Neural-network predictions for known or invented materials

We ran ML-GGA-PBEsol on C4NYZr4 (I4/mmm, no. 139) and found that its predicted band gap is 0.00 eV.

We ran ML-r²SCAN on a crystalline Mo3Ru electrode on a-Al2O3, with 4.5 O/nm² at the interface (remark: a learned potential made the glass) and found that its unrelaxed work of separation is 2.11 J/m^2.

We ran ML-r2SCAN+rVV10 on Hf3O20S4Zr (Pbcn, no. 60) and found that its predicted band gap is 4.86 eV.

We ran ML-r2SCAN+rVV10 on a (01-12) slab of NdS6Sb3 (R-3m, no. 166) (remark: 4f levels left out) and found that its ionisation energy is 5.46 eV.

We ran ML-r2SCAN+rVV10, averaged at 300 K on zinc orthosilicate (Zn2SiO4) (I-42d, no. 122) and found that its mean hole effective mass m_h* is 4.2 m0.

We ran ML-r²SCAN on a (01-12) slab of silver rhodium oxide AgRhO2 (R-3m, no. 166) and found that its ionisation energy is 4.71 eV.

When glassy As26Ge25Se41Si8 is calculated with an ML model of a learned potential, the density ρ is 4.28 g/cm3.

When Sr3SiO5 (P21) is calculated with ML-r2SCANh (remark: without LO-TO splitting), the highest optical phonon frequency at Γ is 957 1/cm.

When sodium zirconium oxide (Na2ZrO3) (Cmc2_1, no. 36) is calculated with ML-r²SCAN, the total (electronic + ionic) dielectric constant is 7.4.

When the In0.5Al0.0625Ga0.4375As–Zn0.1875Cd0.8125Se0.75Te0.25 heterointerface, coherently strained to (110)-oriented In0.5625Ga0.4375As is calculated with ML-HSE06+SOC (remark: this method failed a lab check), the barrier height for electrons going from In0.5Al0.0625Ga0.4375As to Zn0.1875Cd0.8125Se0.75Te0.25 is 0.18 eV.

When amorphous Zr47Fe22Y16Mg15 oxide is calculated with ML-r2SCAN with HSE06's shift (remark: a learned potential made the glass; this method failed a lab check), the predicted Tauc-plot optical bandgap is 4.47 eV.

When BaGeMgS4 (Fdd2, no. 43) is calculated with ML-r2SCAN+rVV10 (remark: without LO-TO splitting), the highest optical phonon frequency at Γ is 434 1/cm.